Output of a DFT surrogate for materials that may not exist

Task: estimate the ML-HSE06 + spin-orbit coupling result for the junction between In0.5Ga0.5P and In0.25Al0.3125Ga0.4375As, (110) orientation, at the in-plane lattice constant of GaAs (remark: this method failed a lab check).
Answer: conduction band step from the first layer to the second layer -0.04 eV

Task: estimate the ML-HSE06 + spin-orbit coupling result for the junction between Cd0.25Mg0.75S0.625Se0.375 and AlAs, (001) orientation, at the in-plane lattice constant of GaAs (remark: this method failed a lab check).
Answer: conduction band step from the first layer to the second layer 0.20 eV

Q: What does ML-HSE06 + spin-orbit coupling give for the junction between In0.25Ga0.75As0.75Sb0.25 and AlAs0.8125Sb0.1875, (001) orientation, at the in-plane lattice constant of InP (remark: this method failed a lab check)?
A: The conduction band step from the first layer to the second layer is 0.49 eV.

Task: estimate the ML-HSE06 + spin-orbit coupling result for the junction between CdS0.75Te0.25 and AlAs0.25Sb0.75, (001) orientation, at the in-plane lattice constant of InAs0.3125P0.6875 (remark: this method failed a lab check).
Answer: conduction band step from the first layer to the second layer 1.02 eV

Task: estimate the ML-HSE06 + spin-orbit coupling result for the junction between AlAs0.75P0.25 and AlAs0.1875P0.8125, (001) orientation, at the in-plane lattice constant of GaP (remark: this method failed a lab check).
Answer: conduction band step from the first layer to the second layer -0.07 eV

Task: estimate the ML-HSE06 + spin-orbit coupling result for the junction between In0.1875Al0.125Ga0.6875As and Al0.5Ga0.5As, (001) orientation, at the in-plane lattice constant of In0.625Al0.375As (remark: this method failed a lab check).
Answer: conduction band step from the first layer to the second layer 0.48 eV

Q: What does ML-HSE06 + spin-orbit coupling give for the junction between GaSb and In0.625Al0.0625Ga0.3125As0.75Sb0.25, (001) orientation, at the in-plane lattice constant of Al0.4375Ga0.5625As (remark: this method failed a lab check)?
A: The conduction band step from the first layer to the second layer is -0.46 eV.

Task: estimate the ML-HSE06 + spin-orbit coupling result for the junction between Si0.25Ge0.75 and In0.0625Al0.3125Ga0.625P, (001) orientation, at the in-plane lattice constant of In0.3125Al0.6875P (remark: this method failed a lab check).
Answer: conduction band step from the first layer to the second layer -0.07 eV

Task: estimate the ML-HSE06 + spin-orbit coupling result for In0.25Ga0.75As0.75Sb0.25/AlAs0.9375Sb0.0625 on GaAs0.25Sb0.75(001) (remark: this method failed a lab check).
Answer: conduction band step from the first layer to the second layer 0.54 eV

Task: estimate the ML-HSE06 + spin-orbit coupling result for In0.5625Al0.1875Ga0.25As/In0.125Al0.5625Ga0.3125As0.375Sb0.625 on InP(001) (remark: this method failed a lab check).
Answer: conduction band step from the first layer to the second layer 0.87 eV

Q: What does ML-HSE06 + spin-orbit coupling give for the junction between In0.5625Ga0.4375As and Zn0.25Cd0.4375Mg0.3125Se, (001) orientation, at the in-plane lattice constant of Zn0.6875Cd0.3125Se (remark: this method failed a lab check)?
A: The conduction band step from the first layer to the second layer is 0.36 eV.

Task: estimate the ML-HSE06 + spin-orbit coupling result for the junction between In0.75Al0.25As and AlAs0.375Sb0.625, (001) orientation, at the in-plane lattice constant of GaP (remark: this method failed a lab check).
Answer: conduction band step from the first layer to the second layer 0.04 eV